Task: estimate the ML-r2SCAN result for Y5Pu3B2Rh9N3 [P-1].
Answer: room-temperature resistivity 89 μΩ-cm

Q: What does ML-r2SCAN give for RhNi2Al6Mg3La3 [P-62m]?
A: The room-temperature resistivity is 50 μΩ-cm.

Q: What does ML-PBEsol give for Fe5Ta4 [I4/mmm]?
A: The room-temperature resistivity is 49 μΩ-cm.

Q: What does ML-r2SCAN give for Nb5Ra2O9 [P4/mmm]?
A: The room-temperature resistivity is 22.2 μΩ-cm.

Task: estimate the ML-PBEsol result for IrFe2 [Cmcm].
Answer: room-temperature resistivity 14.1 μΩ-cm

Task: estimate the ML-r2SCAN result for TiSi [Cmcm].
Answer: room-temperature resistivity 17.9 μΩ-cm

Q: What does ML-r2SCAN give for KB8 [Fddd]?
A: The room-temperature resistivity is 24.7 μΩ-cm.

Q: What does ML-PBEsol give for PdSn2S5 [I4/mmm]?
A: The room-temperature resistivity is 52 μΩ-cm.

Q: What does ML-PBEsol give for Au4NpGe8 [I4/mmm]?
A: The room-temperature resistivity is 65 μΩ-cm.

Q: What does ML-r2SCAN give for Fe3Ti8Ca3P3N5 [I4/mmm]?
A: The room-temperature resistivity is 56 μΩ-cm.

Q: What does ML-r2SCAN give for LaNiNC [P4/nmm]?
A: The room-temperature resistivity is 34.4 μΩ-cm.

Q: What does ML-r2SCAN give for Zn2ZrSe2 [P-3m1]?
A: The room-temperature resistivity is 60 μΩ-cm.

Q: What does ML-PBEsol+SOC give for Nb7B2 [Cmmm]?
A: The room-temperature resistivity is 36.6 μΩ-cm.

Q: What does ML-PBEsol+SOC give for Mg23Ce6Si [Fm-3m]?
A: The room-temperature resistivity is 137 μΩ-cm.

Task: estimate the ML-PBEsol+SOC result for CuPd [R-3m].
Answer: room-temperature resistivity 3.60 μΩ-cm

Q: What does ML-r2SCAN give for Tb2TmSc6Cu3 [Pnma]?
A: The room-temperature resistivity is 189 μΩ-cm.

Q: What does ML-PBEsol give for Cr3Se4 [C2/m]?
A: The room-temperature resistivity is 90 μΩ-cm.

Q: What does ML-PBEsol give for W8V2Ti3Tb3 [P21/m]?
A: The room-temperature resistivity is 96 μΩ-cm.

Task: estimate the ML-r2SCAN result for MgRh2Cu [C2/m].
Answer: room-temperature resistivity 14.3 μΩ-cm

Q: What does ML-r2SCAN give for AuAg3CuTi4Ta12Mg3 [P1]?
A: The room-temperature resistivity is 82 μΩ-cm.

Q: What does ML-r2SCAN give for PdNiCo2Al11La [P-62c]?
A: The room-temperature resistivity is 18.0 μΩ-cm.

Q: What does ML-r2SCAN give for Cu26GePd [Fm-3c]?
A: The room-temperature resistivity is 4.35 μΩ-cm.

Q: What does ML-r2SCAN give for In4PdY [Cmcm]?
A: The room-temperature resistivity is 23.1 μΩ-cm.

Task: estimate the ML-r2SCAN result for FeW2V5 [I4/mmm].
Answer: room-temperature resistivity 11.7 μΩ-cm

Q: What does ML-PBEsol give for SnCo3Rh4 [P4/mmm]?
A: The room-temperature resistivity is 11.8 μΩ-cm.

Q: What does ML-r2SCAN give for BaPdEr [P-62m]?
A: The room-temperature resistivity is 109 μΩ-cm.

Task: estimate the ML-r2SCAN result for Sn3Mg4Ca6 [P-6m2].
Answer: room-temperature resistivity 64 μΩ-cm

Task: estimate the ML-r2SCAN result for Co7Ge [Fm-3m].
Answer: room-temperature resistivity 15.2 μΩ-cm

Q: What does ML-PBEsol give for InLa4S3 [I-43m]?
A: The room-temperature resistivity is 58 μΩ-cm.

Q: What does ML-r2SCAN give for GePt6O8 [I4mm]?
A: The room-temperature resistivity is 14.2 μΩ-cm.

Task: estimate the ML-r2SCAN result for Zr10Ge7 [P-31m].
Answer: room-temperature resistivity 64 μΩ-cm

Task: estimate the ML-r2SCAN result for Ni2Sr3Ge3 [Cmcm].
Answer: room-temperature resistivity 62 μΩ-cm